Predictions of a model fitted to DFT

[ML-r²SCAN+rVV10] VTe2–BiOBr monolayer interface: unrelaxed interfacial cleavage energy = 0.23 J/m^2
[ML-r²SCAN+rVV10] CoSi2(111)–ZrSe3 monolayer interface: unrelaxed interfacial cleavage energy = 0.87 J/m^2